Within ML-r2SCAN meta-GGA, Mg$_{5}$Ge$_{2}$Bi$_{2}$ [Cmce] is found to have an energy of formation of -0.2 eV/atom.
Within ML-r2SCAN meta-GGA, Ta$_{5}$PdW$_{2}$ [I4/mmm] is found to have an energy of formation of -0.1 eV/atom.
Within ML-r2SCAN meta-GGA, Sr$_{4}$Rh$_{2}$Zn$_{3}$ [C2/m] is found to have an energy of formation of -0.3 eV/atom.
Within ML-r2SCAN+rVV10, Ba$_{5}$Bi$_{2}$ [C2/c] is found to have an energy of formation of -0.8 eV/atom.